Rough figures, taken from calculations and perturbed at random.

Evaluating the solute-vacancy binding energy (positive if they attract) for Va_Ir-mediated Zn_Ir diffusion in Ir with approximate r2SCAN gives about 0.0 eV.
Method: approximate r2SCAN; property: solute-vacancy binding energy (positive if they attract); structure: Va_Cu-mediated Zr_Cu diffusion in Cu; value: about 0.31 eV.
Density functional theory with approximate r2SCAN puts the solute-vacancy binding energy (positive if they attract) for W migration by the vacancy mechanism in Nb (Im-3m, bcc, on Nb's site, paired with a vacancy of Nb) at 0.09 eV.
System: Ge migration by the vacancy mechanism in Pt (Fm-3m, fcc, on Pt's site, paired with a vacancy of Pt); functional: approximate r2SCAN; solute-vacancy binding energy (positive if they attract): about 0.19 eV.
Here the solute-vacancy binding energy (positive if they attract) for Va_Ta-mediated Ti_Ta diffusion in bcc Ta is given by approximate r2SCAN as about 0.20 eV.
Based on approximate r2SCAN, the solute-vacancy binding energy (positive if they attract) for Va_Rh-mediated Mo_Rh diffusion in Rh is estimated at -0.06 eV.
If approximate r2SCAN is used for Ti migration by the vacancy mechanism in Pt (Fm-3m, fcc, on Pt's site, paired with a vacancy of Pt) (remark: The lowest form has the vacancy as far from the guest as the definition allows, so they may repel, and be kept together only by the definition), the resulting solute-vacancy binding energy (positive if they attract) is about -0.03 eV.
[approximate r2SCAN] The solute-vacancy binding energy (positive if they attract) for Va_W-mediated Zn_W diffusion in W is about 0.32 eV.
At the approximate r2SCAN level, the solute-vacancy binding energy (positive if they attract) for Va_Rh-mediated Re_Rh diffusion in Rh is -0.09 eV.
The predicted solute-vacancy binding energy (positive if they attract) for Va_Rh-mediated Ag_Rh diffusion in Rh, using approximate r2SCAN, is about 0.15 eV.
In this work, the solute-vacancy binding energy (positive if they attract) for Va_Au-mediated Ru_Au diffusion in Au at the approximate r2SCAN level is about 0.0 eV.
What does approximate r2SCAN give for the solute-vacancy binding energy (positive if they attract) of Va_Ru-mediated Ta_Ru diffusion in Ru? 0.23 eV.
Our approximate r2SCAN estimate of the solute-vacancy binding energy (positive if they attract) for In migration by the vacancy mechanism in Au (Fm-3m, fcc, on Au's site, paired with a vacancy of Au) is 0.2 eV.
The value we adopt for the approximate r2SCAN solute-vacancy binding energy (positive if they attract) of Va_Mo-mediated Ga_Mo diffusion in Mo is 0.26 eV.
